Estimates, from a fitted model

Columns: ML-estimated enthalpy of formation from the elements [eV/atom]; ML-estimated melting point [K]
Fe0.92Te0.15O0.85 | -1.28, 1529
BaLi1.07Cd11.93 | -0.17, 764
Mn3YSr2O7 | -2.78, 1901
Nb3Ti2P | -0.58, 2205
Co4W | -0.02, 1670
MgCu3 | -0.09, 1178
LuAl | -0.45, 1529
Bi3Eu5Zn2P4 | -1.00, 1341